Surrogate-model predictions

compound  case  theory  remark  result
4H-SiC  vanadium incorporated on the Si sublattice adjacent to the Cl interstitial  ML-predicted DFT-HSE06  shallow levels aren't counted  E(+/0) - E<sub>VBM</sub> 1.45 eV
α-Al2O3  As on O's site next to a vacancy of Al  ML-estimated HSE06  shallow levels aren't counted  ε(+1/0) above the valence band maximum 2.64 eV
monoclinic HfO2  complex of F substituting for O and an extra, interstitial Li atom  estimated HSE06  shallow levels aren't counted  transition level above valence band (+2/0) 5.02 eV